Machine-learning estimates, not calculations

formula; method; remark; interface separation energy [J m-2]
Ccce AuSn4(001) on P-3m1 MgBr2(0001); surrogate r2SCAN+rVV10; this method failed a lab check: work of separation; 0.22
face-centered cubic silver(111)/cubic lanthanum monosulfide (100); surrogate r2SCAN+rVV10; -; 1.29